Estimates for ideal, clean interfaces

1. tetragonal MnO2(100)/cubic BN(110): ML-r2SCAN+rVV10 ideal work of separation 0.9 J/m2
2. Bi(0001) in contact with HfC(110) (rock salt structure): ML-r2SCAN+rVV10 (remark: this method has passed no lab check, and failed one on pairs that react) ideal work of separation 1.8 J/m2
3. P4/mmm MnPd(101) on P63/mcm Zr5Al3C(10-11): ML-r2SCAN+rVV10 ideal work of separation 3.2 J/m2
4. Im-3m Ta(100) on P4/nmm SrHBr(001): ML-r2SCAN+rVV10 (remark: this method failed a lab check: work of separation) ideal work of separation 0.5 J/m2
5. cubic Y2O3(110)/orthorhombic LaGaO3(001): ML-r2SCAN+rVV10 ideal work of separation 1.7 J/m2
6. hexagonal TiSe(10-10)/orthorhombic ZrPtGe(001): ML-r2SCAN+rVV10 ideal work of separation 1.7 J/m2
7. Na(110) in contact with Mo-ended MoB2(0001) (rhombohedral MoB2 structure): ML-r2SCAN+rVV10 (remark: this method has passed no lab check, and failed one on pairs that react) ideal work of separation 1.4 J/m2
8. orthorhombic Ga(111)/cubic FeNi3(111): ML-r2SCAN+rVV10 ideal work of separation 3.3 J/m2
9. rhombohedral B6O(01-12)/cubic KF(100): ML-r2SCAN+rVV10 ideal work of separation 0.9 J/m2
10. Pnma PtSi(100) on P4/nmm LaOF(001): ML-r2SCAN+rVV10 (remark: this method failed a lab check: work of separation) ideal work of separation 1 J/m2
11. Hf(0001) in contact with Re-ended ReB2(0001) (rhenium diboride structure): ML-r2SCAN+rVV10 (remark: this method has passed no lab check, and failed one on pairs that react) ideal work of separation 5.1 J/m2
12. tetragonal V8N(110)/cubic RbGeI3(100): ML-r2SCAN+rVV10 (remark: this method failed a lab check: work of separation) ideal work of separation 1.9 J/m2
13. cubic Rh(111)/orthorhombic RuAs2(010): ML-r2SCAN+rVV10 (remark: this method failed a lab check: work of separation) ideal work of separation 3.1 J/m2
14. cubic VIr3(110)/orthorhombic Ti6Ge5(010): ML-r2SCAN+rVV10 ideal work of separation 5.4 J/m2
15. I41md TaAs(103) on P-3m1 Nd2O2Se(0001): ML-r2SCAN+rVV10 (remark: this method failed a lab check: work of separation) ideal work of separation 1.1 J/m2
16. tetragonal Ba3In2O6(001)/cubic Ag2O(100): ML-r2SCAN+rVV10 ideal work of separation 1.2 J/m2